Machine-learning estimates, not calculations

Formula  Space group  System  Method  Remark  Result
rutile SnO2  -  Nb_Sn–N_i complex  ML-predicted HSE  shallow levels aren't counted  transition level above valence band (+4/+3) 0.39 eV
wurtzite BeO  -  B hopping between interstitial positions, singly positive  surrogate r²SCAN  -  migration barrier 1.15 eV
polar orthorhombic HfO2  Pca21  Be_Hf–S_O complex  surrogate HSE  -  binding energy (positive if they attract) (Fermi level at the host's own trapped hole's level) 3.28 eV
argutite (GeO2)  -  Ba_Ge–V_Ge complex  ML-predicted HSE  shallow levels aren't counted  transition level above valence band (0/-1) 1.77 eV
c-Si  -  Ga_Si–Be_i complex  ML-predicted HSE  -  binding energy (positive if they attract) (Ga_Si(-1) + Be_i(0) → Ga_Si–Be_i(-1)) 0.15 eV
α-quartz SiO2  -  diffusion of O-site P via O vacancies, singly positive  ML-predicted r²SCAN  -  migration barrier 3.95 eV
diamond-cubic Ge  Fd-3m  interstitial C next to interstitial H  ML-estimated HSE  shallow levels aren't counted  transition level above valence band (0/-1) 0.53 eV
monoclinic ZrO2  P21/c  Y on Zr's site next to interstitial Cl  surrogate HSE  shallow levels aren't counted  transition level above valence band (+1/0) 0.77 eV